Machine-learning estimates for possibly hypothetical materials

Calculations on Li substituting for Mg in Bi2Mg4O9 [P-3c1] with ML-DD-RSH-CAM (remark: further charges may be stable) yield a trap level Et − Ev (-/0) of 2.01 eV.

With ML-r2SCAN with HSE06 band edges, we obtain for N substituting for O in GeSi3O8 [P3221] (remark: further charges may be stable) a trap level Et − Ev (-/0) of 3.60 eV.

Calculations on Al substituting for Si in silicon dioxide [P3121] with ML-HSE06 (remark: further charges may be stable) yield a trap level Et − Ev (-/0) of 1.38 eV.

Calculations on Se vacancy in Mg12Se9S2O [P1] with ML-DD-RSH-CAM (remark: further charges may be stable) yield a trap level Et − Ev (-/0) of 4.26 eV.

Calculations on N substituting for Se in RuW2Se4 [P-1] with ML-r2SCAN with HSE06 band edges (remark: further charges may be stable) yield a trap level Et − Ev (-/0) of 0.33 eV.

With ML-r2SCAN with HSE06 band edges, we obtain for K substituting for Cs in CsAg2VSe2S2 [P2] (remark: further charges may be stable) a trap level Et − Ev (-/0) of 1.50 eV.

Calculations on Ge substituting for P in silicon diphosphide [Pbam] with ML-DD-RSH-CAM (remark: further charges may be stable) yield a trap level Et − Ev (-/0) of 0.95 eV.

Calculations on Pb substituting for Bi in BaBi2O4 [C2/m] with ML-r2SCAN+rVV10 with HSE06 band edges (remark: further charges may be stable) yield a trap level Et − Ev (-/0) of 1.17 eV.

With ML-r2SCAN with HSE06 band edges, we obtain for F on S's site in Sb4Se5S [P21/c] (remark: further charges may be stable) a trap level Et − Ev (-/0) of 1.11 eV.

With ML-r2SCAN with HSE06 band edges, we obtain for F on O's site in Ba9Mn7O20 [C2/c] (remark: further charges may be stable) a trap level Et − Ev (-/0) of 2.39 eV.

With ML-HSE06, we obtain for Ca on Ga's site in Ga3AlAs4 [P-43m] (remark: further charges may be stable) a trap level Et − Ev (-/0) of 0.08 eV.

With ML-r2SCAN with HSE06 band edges, we obtain for Mg substituting for Ga in BiGaIr2S6 [P21/m] (remark: further charges may be stable) a trap level Et − Ev (-/0) of 0.05 eV.

With ML-HSE06, we obtain for the Ru vacancy in AgRuO3 [P21/m] (remark: further charges may be stable) a trap level Et − Ev (-/0) of 0.67 eV.

Calculations on Al on Si's site in Si [Cmcm] with ML-r2SCAN with HSE06 band edges (remark: further charges may be stable) yield a trap level Et − Ev (-/0) of 0.02 eV.

With ML-HSE06, we obtain for N substituting for Se in GaSe2 [P1] (remark: further charges may be stable) a trap level Et − Ev (-/0) of 0.50 eV.

Calculations on a Na self-interstitial in NaAc3O2(PO4)2 [P1] with ML-DD-RSH-CAM (remark: further charges may be stable) yield a trap level Et − Ev (-/0) of 7.28 eV.

Calculations on N substituting for O in Sr2TiO3F2 [P4/nmm] with ML-DD-RSH-CAM (remark: further charges may be stable) yield a trap level Et − Ev (-/0) of 3.33 eV.

With ML-r2SCAN with HSE06 band edges, we obtain for the P vacancy in LiCdP [P4/nmm] (remark: further charges may be stable) a trap level Et − Ev (-/0) of 1.23 eV.

With ML-r2SCAN with HSE06 band edges, we obtain for P substituting for O in lutetium stannate [Fd-3m] (remark: further charges may be stable) a trap level Et − Ev (-/0) of 2.95 eV.

With ML-DD-RSH-CAM, we obtain for antisite N on the Si sublattice in YSi3N5 [P212121] (remark: further charges may be stable) a trap level Et − Ev (-/0) of 3.56 eV.

With ML-r2SCAN with HSE06 band edges, we obtain for antisite Sc on the Nd sublattice in NdLuSc2O6 [Pmc21] (remark: further charges may be stable; 4f levels left out) a trap level Et − Ev (-/0) of 5.43 eV.

With ML-HSE06, we obtain for Ca on Se's site in CaSeO4 [I41/a] (remark: further charges may be stable) a trap level Et − Ev (-/0) of 2.41 eV.

Calculations on Cl substituting for O in dolomite-type MgSn(BO3)2 with ML-r2SCAN with HSE06 band edges (remark: further charges may be stable) yield a trap level Et − Ev (-/0) of 5.06 eV.

With ML-r2SCAN+rVV10 with HSE06 band edges, we obtain for N on S's site in W2SeS3 [Pm] (remark: further charges may be stable) a trap level Et − Ev (-/0) of 0.10 eV.